crystal	symmetry	method	Drude plasma frequency [eV]
monoclinic NRh6Ir	Pm, No. 6	ML-r²SCAN	5.64